Provenance: each value below was estimated by a machine-learned model emulating the named method, and none was calculated or measured. Some random noise has been added.

For As substituting for Ge at the plane of contact between CoSi2 and Ge (111) (remark: an idealized interface), ML-predicted r²SCAN gives the energy of segregation (dopant at the optimal interface site minus dopant in the semiconductor) as -1.1 eV.
According to ML-predicted r²SCAN, the interface segregation energy (lowest-energy interface site minus semiconductor bulk site) for the vanadium interstitial located at the Ge (111)/PtGa2 boundary (remark: an idealized interface) equals -3.3 eV.
Question: For the Au_i defect where NiGe (MnP type) meets SiGe (110) (remark: an idealized interface), what is the segregation energy (minimum dopant energy over interface sites minus its energy within the semiconductor) in ML-predicted r²SCAN? Answer: -2.2 eV.
The segregation energy (dopant energy at the best interface site minus that inside the semiconductor) for an extra Ti atom between lattice sites at an interface site in the Re/Si (111) stack (remark: an idealized interface), according to ML-predicted r²SCAN, is about -1.1 eV.
The segregation energy per atom (most stable interface position minus a position inside the semiconductor) that ML-predicted r²SCAN assigns to a single C interstitial at the interface of SiGe (001) with an overlayer of Y2O3 (remark: an idealized interface; a learned potential made the glass) is -2.05 eV.
In ML-predicted r²SCAN, the bulk-to-interface transfer energy (dopant energy at the best interface site minus that in the semiconductor) associated with the vanadium interstitial at the plane of contact between Mo3Ge and Si (001) (remark: an idealized interface) is -2.78 eV.
Property: segregation energy; system: one W atom in an interstitial position at the interface of Si (111) with an overlayer of La (remark: an idealized interface); ML-predicted r²SCAN value: -2.39 eV.
At the ML-predicted r²SCAN level, the best-site segregation energy (interface minus semiconductor interior) for substitutional As on the Si site where ScSi meets SiGe (001) (remark: an idealized interface) is -2.1 eV.
[ML-predicted r²SCAN] The segregation energy per dopant atom for an interface between In (body-centred tetragonal) and Ge (110) containing the C interstitial (remark: an idealized interface) is -2.33 eV.
In ML-predicted r²SCAN, the segregation energy (best interface site versus semiconductor bulk, negative values favour pile-up) associated with C at an interstitial site at the interface between K (bcc) and Si (111) (remark: an idealized interface) is -1.6 eV.
As for the C_Ge substitutional defect placed at the Zr0.8Sc0.2O1.9-on-Ge (001) interface (remark: an idealized interface; a learned potential made the glass), the segregation energy (dopant energy at the best interface site minus that inside the semiconductor) with ML-predicted r²SCAN comes out at about -1.1 eV.
Note that the ML-predicted r²SCAN segregation energy (negative when the best interface site is more stable than a site inside the semiconductor) for the NiSb/Si (001) heterointerface hosting a single Sb atom replacing Si (remark: an idealized interface) is -0.75 eV.
The bulk-to-interface transfer energy (dopant energy at the best interface site minus that in the semiconductor) for an interstitial Nb atom sitting between the AgZn film and the Si (111) surface (remark: an idealized interface), according to ML-predicted r²SCAN, is about -1.7 eV.
Within the ML-predicted r²SCAN approximation, the segregation energy for an interface between VCoSi and Si (111) containing substitutional Ga on the Si site (remark: an idealized interface) takes the value about -0.4 eV.
Density functional theory with ML-predicted r²SCAN puts the interfacial segregation energy for a single In atom replacing Ge where TiZrO4 meets Ge (001) (remark: an idealized interface; a learned potential made the glass) at -0.14 eV.
With ML-predicted r²SCAN, the segregation energy (minimum dopant energy over interface sites minus its energy within the semiconductor) for a single Sc interstitial at the Ga/Si (001) interface (remark: an idealized interface) is -2.5 eV.
